Machine-learning estimates, not calculations

{"formula": "Fm-3m Ir(100) on Fm-3m NiSi2(111)", "xc": "ML-predicted r2SCAN+rVV10", "interface separation energy [J/m^2]": 4.8}
{"formula": "cubic AuZn(110) covered by cubic PaAs(100)", "xc": "ML-predicted r2SCAN+rVV10", "interface separation energy [J/m^2]": 1.7}
{"formula": "trigonal Sm₂O₂S(011̄1) covered by orthorhombic TiSi(110)", "xc": "ML-predicted r2SCAN+rVV10", "remark": "this method failed a lab check: work of separation", "interface separation energy [J/m^2]": 1.1}
{"formula": "cubic PdCu₃(110) covered by cubic Fe₄N(110)", "xc": "ML-predicted r2SCAN+rVV10", "interface separation energy [J/m^2]": 4.6}
{"formula": "cubic NiAl(110) covered by cubic AcH₂(110)", "xc": "ML-predicted r2SCAN+rVV10", "interface separation energy [J/m^2]": 1.8}
{"formula": "cubic TiC(100) covered by hexagonal NiSb(101̄0)", "xc": "ML-predicted r2SCAN+rVV10", "interface separation energy [J/m^2]": 1}
{"formula": "orthorhombic DyCl₃(010) covered by hexagonal PtSb(101̄0)", "xc": "ML-predicted r2SCAN+rVV10", "remark": "this method failed a lab check: work of separation", "interface separation energy [J/m^2]": 0.2}
{"formula": "trigonal SrZn₂P₂(0001) covered by cubic ThO₂(111)", "xc": "ML-predicted r2SCAN+rVV10", "interface separation energy [J/m^2]": 1.6}
{"formula": "I-42m Cu2ZnGeS4(110) on R-3c LaAlO3(10-14)", "xc": "ML-predicted r2SCAN+rVV10", "interface separation energy [J/m^2]": 0.7}
{"formula": "I4/mmm In(101) on Pnma IrGe(001)", "xc": "ML-predicted r2SCAN+rVV10", "interface separation energy [J/m^2]": 1.9}
{"formula": "orthorhombic Pd₃S(111) covered by cubic Fe(110)", "xc": "ML-predicted r2SCAN+rVV10", "interface separation energy [J/m^2]": 3.3}
{"formula": "orthorhombic Ga(111) covered by hexagonal Hf(101̄1)", "xc": "ML-predicted r2SCAN+rVV10", "interface separation energy [J/m^2]": 3.3}
{"formula": "orthorhombic Sr₂PdO₃(001) covered by cubic Cu(110)", "xc": "ML-predicted r2SCAN+rVV10", "remark": "this method failed a lab check: work of separation", "interface separation energy [J/m^2]": 1.4}
{"formula": "cubic Ta(110) covered by rhombohedral Ni₃C(011̄2)", "xc": "ML-predicted r2SCAN+rVV10", "interface separation energy [J/m^2]": 4.9}
{"formula": "tetragonal CdAs₂(100) covered by hexagonal LaZn₅(0001)", "xc": "ML-predicted r2SCAN+rVV10", "remark": "this method failed a lab check: work of separation", "interface separation energy [J/m^2]": 1.5}
{"formula": "hexagonal CoSn(0001) covered by hexagonal Co(0001)", "xc": "ML-predicted r2SCAN+rVV10", "interface separation energy [J/m^2]": 3.9}
{"formula": "orthorhombic Mg₂SiO₄(100) covered by orthorhombic Mo₂C(101)", "xc": "ML-predicted r2SCAN+rVV10", "remark": "this method failed a lab check: work of separation", "interface separation energy [J/m^2]": 1.6}
{"formula": "tetragonal Rb₂HgO₂(001) covered by cubic NbO(100)", "xc": "ML-predicted r2SCAN+rVV10", "remark": "this method failed a lab check: work of separation", "interface separation energy [J/m^2]": 1.6}
{"formula": "Fm-3m Au(111) on Pm-3m Cu3Au(100)", "xc": "ML-predicted r2SCAN+rVV10", "interface separation energy [J/m^2]": 3.3}
{"formula": "Fm-3m ZrN(100) on Fd-3m LiGa(100)", "xc": "ML-predicted r2SCAN+rVV10", "interface separation energy [J/m^2]": 1.5}
{"formula": "cubic Si(110) covered by cubic Rb₂Te(111)", "xc": "ML-predicted r2SCAN+rVV10", "interface separation energy [J/m^2]": 0.6}
{"formula": "P42/mnm RuO2(100) on Pm-3m KMgF3(110)", "xc": "ML-predicted r2SCAN+rVV10", "remark": "this method failed a lab check: work of separation", "interface separation energy [J/m^2]": 1.4}
{"formula": "trigonal SrSb₂O₆(112̄0) covered by rhombohedral MoS₂(0001)", "xc": "ML-predicted r2SCAN+rVV10", "interface separation energy [J/m^2]": 0.3}
{"formula": "tetragonal NbP(101) covered by orthorhombic ScSi(111)", "xc": "ML-predicted r2SCAN+rVV10", "interface separation energy [J/m^2]": 2.6}
{"formula": "Pb(001) on a Sn-terminated orthorhombic perovskite-structured CaSnO₃(010) substrate", "xc": "ML-predicted r2SCAN+rVV10", "remark": "this method failed a lab check: a work of adhesion's change between two substrates", "work of interfacial separation per unit area [J/m^2]": 0.8}
{"formula": "tetragonal Ni₂B(211) covered by cubic ThN(100)", "xc": "ML-predicted r2SCAN+rVV10", "interface separation energy [J/m^2]": 3.2}
{"formula": "Pm-3m SrHg(100) on R-3c Zr3O(10-11)", "xc": "ML-predicted r2SCAN+rVV10", "interface separation energy [J/m^2]": 2.1}
{"formula": "Fd-3m NdMg2(111) on Fm-3m ThN(111)", "xc": "ML-predicted r2SCAN+rVV10", "interface separation energy [J/m^2]": 2.4}
{"formula": "Pmmn Cu3Al(100) on I4/mmm MoSi2(101)", "xc": "ML-predicted r2SCAN+rVV10", "interface separation energy [J/m^2]": 3.2}
{"formula": "Fm-3m Cs2TeCl6(100) on P-3m1 Rb2PtC2(10-10)", "xc": "ML-predicted r2SCAN+rVV10", "interface separation energy [J/m^2]": 0.3}
{"formula": "cubic Mo(111) covered by cubic CuAu₃(110)", "xc": "ML-predicted r2SCAN+rVV10", "interface separation energy [J/m^2]": 4}
{"formula": "cubic SrF₂(110) covered by cubic SmRh(110)", "xc": "ML-predicted r2SCAN+rVV10", "remark": "this method failed a lab check: work of separation", "interface separation energy [J/m^2]": 0.9}